Estimated by a model fitted to DFT

hexagonal carborundum (SiC) (P63mc), diffusion of carbon-site hydrogen via carbon vacancies, 4H, q = +1 by ML-predicted HSE06 -> migration barrier 2.77 eV